{"formula": "a-Si0.52Mg0.48O1.52", "xc": "ML-r²SCAN", "remark": "a learned potential made the glass", "estimated E_gap (incl. tail states) [eV]": 4.27}
{"formula": "Ag4 Ge2 Mg1 S7", "sg": "No. 9", "case": "vacant germanium site", "xc": "ML-HSE06", "remark": "further charges may be stable", "(+1/0) charge transition level above the VBM [eV]": 0.59}
{"formula": "EuCu3Co4O12", "sg": "Im-3", "xc": "ML-r2SCAN+U", "me* [m_e]": 9.4}
{"formula": "Cs3 O1", "sg": "No. 193", "xc": "ML-r²SCAN", "ΔHf [eV per atom]": -0.87}
{"formula": "Cd14 Se16 Si1", "sg": "No. 111", "xc": "ML-HSE06", "estimated VBM–CBM gap [eV]": 1.54}
{"formula": "At1 Ca1 La1 O2", "sg": "No. 11", "xc": "ML-HSE06", "estimated VBM–CBM gap [eV]": 4.12}
{"formula": "cubic LaNi2(100) contact to orthorhombic GeAsSe(001)", "xc": "ML-r2SCAN+rVV10 with HSE06 band edges", "remark": "this method failed a lab check", "Schottky barrier Φn [eV]": 1.17}
{"formula": "InAl3N4", "sg": "P3m1", "case": "In vacancy", "xc": "ML-HSE06", "remark": "further charges may be stable", "(+1/0) charge transition level above the VBM [eV]": 1.04}
{"formula": "Ga0.625Al0.375As/Ga0.125Al0.875As, pseudomorphic on In0.25Al0.75As(001)", "xc": "ML-HSE06 + SOC", "remark": "this method failed a lab check", "conduction-band edge of Al0.875Ga0.125As above that of Al0.375Ga0.625As [eV]": -0.02}
{"formula": "amorphous SiO2/HfO2 with an oxide layer of 75% Ta and 25% Tl", "xc": "ML-r²SCAN", "remark": "a learned potential made the glass; this method failed a lab check; the HfO2 is largely crystalline", "shift in threshold voltage [V]": -0.452}
{"formula": "NaPdAsO4", "sg": "P4122", "xc": "ML-r²SCAN", "ΔHf [eV per atom]": -1.28}
{"formula": "Ta2Mo2O11", "sg": "R-3m", "case": "(11-20) surface", "xc": "ML-r²SCAN", "surface energy per unit area [J/m2]": 0.73}